Machine-learning estimates, not calculations

formula  theory  remark  work of separation per unit area [J/m²]
P42/mnm RuO2(110) on Pnma YCuS2(100)  surrogate r²SCAN+rVV10  this method failed a lab check: work of separation  2.01
tetragonal Gd2BiO2(103)/orthorhombic Ni2Ge(101)  surrogate r²SCAN+rVV10  -  1.5
orthorhombic TaB(010)/tetragonal In(101)  surrogate r²SCAN+rVV10  -  3.23
hexagonal Ti(0001)/tetragonal AgAlTe2(110)  surrogate r²SCAN+rVV10  this method failed a lab check: work of separation  2.2